Surrogate-model predictions

| formula | space group | case | functional | remark | result |
|---|---|---|---|---|---|
| monoclinic ZrO2 | P21/c, #14 | P–Ca complex (P_O–Ca_Zr) | ML-predicted HSE06 hybrid DFT | shallow levels aren't counted | transition level below conduction band (+5/+3) 3.62 eV |
| HfO2 | Pca21 | interstitial Fe next to interstitial H | estimated HSE06 hybrid DFT | shallow levels aren't counted | transition level below conduction band (+3/+2) 3.53 eV |